Crystal  Symmetry  System  Functional  Remark  Transition level above valence band (0/-1) [eV]
CaMgMnP2  P3m1  P on Ca's site  ML-HSE06  further charges may be stable  1.1
GaS  P-6m2, no. 187  vanadium on the S site  ML-HSE06  further charges may be stable  1.2
BaLa2PtO5  P4/mbm, no. 127  vanadium on the La site  ML-r2SCAN with HSE06 band edges  further charges may be stable  2.4
Cu2CdSiTe2S2  C2, no. 5  Cu-site vacancy (V_Cu)  ML-r2SCAN with HSE06 band edges  further charges may be stable  0.1
CuMg2F6  P4_2/mnm, no. 136  F-site vacancy (V_F)  ML-r2SCAN with HSE06 band edges  further charges may be stable  4.8
HfSe3  P2_1/m, no. 11  N on the Se site (N_Se)  ML-HSE06  further charges may be stable  0.4
β-AlF3  -  H interstitial defect (H_i)  ML-HSE06  further charges may be stable  7.6
KNaSe  Pnma  Na vacancy  ML-r2SCAN+rVV10 with HSE06 band edges  further charges may be stable  0.9
NaCaSiO3(OH)  P21  Li on Ca's site  ML-r2SCAN with HSE06 band edges  further charges may be stable  1.8
MgTa2O6  C2/m, no. 12  antisite Mg on the Ta sublattice (Mg_Ta)  ML-r2SCAN with HSE06 band edges  further charges may be stable  1.7
Al9Co6Rh5O30  Cmm2  Mg on Al's site  ML-r2SCAN with HSE06 band edges  further charges may be stable  0.9
Mg2TeSe  Cm  Li on Mg's site  ML-HSE06  further charges may be stable  0.6
Zn2TeS  R3m  N on Te's site  ML-r2SCAN with HSE06 band edges  further charges may be stable  0.0
SrTaF7  P21/m  W on Ta's site  ML-HSE06  further charges may be stable  6.1
BeSnP2  I-42d  Mn on Sn's site  ML-HSE06  further charges may be stable  0.3
ordered Mg0.2Cd0.8Te  I-4m2, no. 119  antisite Cd on the Te sublattice (Cd_Te)  ML-DD-RSH-CAM  further charges may be stable  2.1
ordered Zn0.5Hg0.5Se  I-42d, no. 122  antisite Se on the Zn sublattice (Se_Zn)  ML-r2SCAN with HSE06 band edges  further charges may be stable  1.1
LaGaO3  Pnma, no. 62  O-site vacancy (V_O)  ML-DD-RSH-CAM  further charges may be stable  5.9
NaPaP2  R-3m, no. 166  Pa-site vacancy (V_Pa)  ML-HSE06  further charges may be stable  1.1
SrSb2O6  P-31m  O vacancy  ML-HSE06  further charges may be stable  4.6
Si3P4  P6_3/m, no. 176  Si-site vacancy (V_Si)  ML-r2SCAN with HSE06 band edges  further charges may be stable  0.9
GeO2  Pbca, no. 61  Cu on the Ge site (Cu_Ge)  ML-HSE06  further charges may be stable  1.5
Zn3Se2S  Cc  N on S's site  ML-r2SCAN with HSE06 band edges  further charges may be stable  0.1
Er2MgTe4  Fd-3m, no. 227  antisite Mg on the Er sublattice (Mg_Er)  ML-r2SCAN+rVV10 with HSE06 band edges  further charges may be stable; 4f levels left out  0.1
SrSO4  Pnma, no. 62  N on the O site (N_O)  ML-HSE06  further charges may be stable  2.7
AlSiS  Cmcm, no. 63  Zr on the Al site (Zr_Al)  ML-HSE06  further charges may be stable  1.4
BeSe₂Zn  No. 122  K dopant on a Zn site  ML-HSE06  further charges may be stable  0.6
MgGeO3  C2/c, no. 15  N on the Ge site (N_Ge)  ML-DD-RSH-CAM  further charges may be stable  4.6
Cs2GeSe3  P2_1/m, no. 11  Cu on the Ge site (Cu_Ge)  ML-DD-RSH-CAM  further charges may be stable  1.5
MgMnCd2Te4  R3c, no. 161  antisite Te on the Mn sublattice (Te_Mn)  ML-HSE06  further charges may be stable  1.5
Sn2GeO6  Pbcn, no. 60  Ge-site vacancy (V_Ge)  ML-r2SCAN with HSE06 band edges  further charges may be stable  2.1
Ag3SbS3  R3, no. 146  antisite Ag on the Sb sublattice (Ag_Sb)  ML-DD-RSH-CAM  further charges may be stable  0.5